Rough figures, taken from calculations and perturbed at random

Calculations on the interstitial Cr atom carrying total charge +2 in BN [F-43m] (zinc-blende, unpaired electrons: 2) with approximate r2SCAN yield a migration enthalpy (in all three dimensions) of 2.03 eV.
Calculations on Ba replacing a Hf atom paired with Ba at a Hf site in monoclinic HfO2 [P21/c] with approximate HSE06 yield a binding energy (attraction positive) for Ba_Hf(-2) + Ba_Hf(-2) → Ba_Hf–Ba_Hf(-4) of 0.31 eV.
Calculations on Hf in interstitial configuration, q = 0 in silicon (unpaired electrons: 2) with approximate HSE06 (remark: If the spin changes on the way, to 0 unpaired electrons, the barrier in HSE06 could be as low as 2.17 eV) yield a migration barrier (in all three dimensions) of 1.85 eV.
Calculations on La occupying one Al site and the Si-on-Al substitution on neighbouring sites in alpha-Al2O3 [R-3c] with approximate HSE06 yield a neutral-state association energy of 0.59 eV.